{"formula": "CrAs5", "sg": "P6/mmm", "xc": "ML-r2SCAN", "ρ(300 K) [uOhm cm]": 66}
{"formula": "LaZr4N5(001) surface", "sg": "I4/m", "xc": "ML-r2SCAN", "WF [eV]": 1.75}
{"formula": "YAl3N4", "sg": "Cm", "case": "Mg on Y's site", "xc": "ML-HSE06", "remark": "further charges may be stable", "acceptor ionization energy (0/1−) [eV]": 1.03}
{"formula": "C2/c ZnSiO3(010) on I-42d AgGaTe2(101)", "xc": "ML-r²SCAN+rVV10 with HSE06 band edges", "hole barrier from ZnSiO3 into AgGaTe2 [eV]": -3.15}
{"formula": "W", "sg": "Im-3m", "case": "dilute Al solute", "xc": "ML-r2SCAN", "ΔH_sol (elemental solute reference) [eV]": 0.02}
{"formula": "amorphous B75Si25 oxide", "xc": "ML-r2SCAN", "remark": "a learned potential made the glass", "DC dielectric constant": 3.64}
{"formula": "CuSn3As4P2O24", "sg": "R3", "xc": "ML-r2SCAN", "mh* [m0]": 14.8}
{"formula": "Pnma IrGe(001) on Fm-3m SrO(100)", "xc": "ML-r²SCAN+rVV10", "remark": "this method failed a lab check", "separation work [J m⁻²]": 1.17}
{"formula": "Ti3O3N2", "sg": "Cm", "case": "missing O atom (VO)", "xc": "ML-HSE06", "remark": "further charges may be stable", "(1+/0) donor level above the valence band [eV]": 2.87}
{"formula": "amorphous Si42Al39Mg16La3 oxide", "xc": "ML-HSE06", "remark": "a learned potential made the glass", "predicted electronic gap counting tail states [eV]": 5.50}
{"formula": "In0.0625Al0.3125Ga0.625N/In0.125Al0.3125Ga0.5625N on Al0.54Ga0.46N(10−10)", "xc": "ML-HSE06 + spin-orbit coupling", "remark": "this method failed a lab check", "hole barrier from In0.0625Al0.3125Ga0.625N into In0.125Al0.3125Ga0.5625N [eV]": -0.10}
{"formula": "Cr5B6(010) surface", "sg": "Pmma", "xc": "ML-r2SCAN", "WF [eV]": 4.44}
{"formula": "ScFePt6", "sg": "P4/mmm", "xc": "ML-r2SCAN", "intraband plasma frequency [eV]": 4.36}
{"formula": "La6Th3In5NiRh3", "sg": "I4/mmm", "xc": "ML-r2SCAN", "predicted energy band gap [eV]": 0.00}
{"formula": "MgZrS2", "sg": "P6_3/mmc", "case": "Al-on-Mg substitution (AlMg)", "xc": "ML-r²SCAN+rVV10 with HSE06 band edges", "remark": "further charges may be stable", "acceptor ionization energy (0/1−) [eV]": 0.89}
{"formula": "Rb3NaCuPdF9", "sg": "P-1", "xc": "ML-r2SCAN", "average electron effective mass [m0]": 9.7}
{"formula": "amorphous Sb76La18Sr6 oxide", "xc": "an ML model of a learned potential", "volumetric mass density [g/cm^3]": 4.81}
{"formula": "Yb3Pt4(10-11) surface", "sg": "R-3", "xc": "ML-PBEsol", "WF [eV]": 3.62}
{"formula": "Li2SrSnSe4", "sg": "I-42m", "xc": "ML-r2SCAN", "static dielectric constant κ": 11.3}
{"formula": "amorphous Ca24.2Al20.6O55.2", "xc": "ML-r²SCAN+rVV10", "remark": "a learned potential made the glass", "formation energy per atom [eV per atom]": -3.25}
{"formula": "arsenene monolayer supported on AuIn2(111)", "xc": "ML-r²SCAN+rVV10", "Wad (unrelaxed) [J m⁻²]": 0.49}
{"formula": "Cr3Ga/Ge(111) interface", "xc": "ML-r²SCAN with HSE06 band edges", "remark": "this method failed a lab check", "φBn [eV]": 0.56}
{"formula": "amorphous Hf0.8Sc0.2O1.9/InGaAs2 interface", "xc": "ML-r²SCAN with hybrid band edges", "remark": "a learned potential made the glass; this method failed a lab check", "electron barrier from InGaAs2 into Hf0.8Sc0.2O1.9 [eV]": 2.88}
{"formula": "GaH bilayer", "xc": "ML-r²SCAN+rVV10", "remark": "this method failed a lab check", "interfacial work of separation [J m⁻²]": 0.300}